A fitted model's guesses:

## LiLu2Mg2AsS4 (C2/m)
ML-DFT-r2SCAN results
bulk modulus: 67 GPa

## HfReZr (Cmcm)
ML-DFT-r2SCAN results
bulk modulus: 159 GPa

## Hf2Ni9Sn (P-3m1)
ML-DFT-r2SCAN results
bulk modulus: 196 GPa

## GaZn<sub>11</sub>Sr (C2/m)
ML-DFT-r2SCAN results
bulk modulus: 76 GPa

## silicon monosulfide (Cmc2<sub>1</sub>)
ML-DFT-r2SCAN results
bulk modulus: 26 GPa

## AgNaI<sub>2</sub> (P3m1)
ML-DFT-r2SCAN results
bulk modulus: 19 GPa

## Ir<sub>2</sub>Ca<sub>3</sub>Si<sub>4</sub> (C2/m)
ML-DFT-r2SCAN results
bulk modulus: 86 GPa

## SnAg<sub>2</sub>Se<sub>3</sub> (Cmc2<sub>1</sub>)
ML-DFT-r2SCAN results
bulk modulus: 46 GPa

## C<sub>6</sub>H<sub>8</sub>AgIN<sub>2</sub> (P-1)
ML-r2SCAN+rVV10 results
bulk modulus: 14 GPa

## Zn4Cu3 (I4/mmm)
ML-DFT-r2SCAN results
bulk modulus: 125 GPa

## Hg<sub>2</sub>AcCa (Fm-3m)
ML-r2SCAN+rVV10 results
bulk modulus: 48 GPa

## CuRhAlGe<sub>2</sub> (I-4m2)
ML-DFT-r2SCAN results
bulk modulus: 130 GPa